Output of a DFT surrogate for materials that may not exist:

Crystal	Symmetry	System	Theory	Migration barrier [eV]
Rb₃Ce(BO₃)₂	P3̄m1	Bᵢ migration, ion charge: 2, path: the easiest	ML-HSE06 on a learned potential's paths	1.10
Ga7InP8	F-43m	In migration by the interstitial mechanism, charge: 3, path: the easiest	ML-HSE06 on a learned potential's paths	0.91
PbHf(AsO4)2	C2/m	Pb migration by the vacancy mechanism, charge: 1, path: the easiest	ML-HSE06 on a learned potential's paths	1.86
Ca2ZnMoO6	P21/c	O migration by the vacancy mechanism, charge: -2, path: the easiest	ML-HSE06 on a learned potential's paths	0.92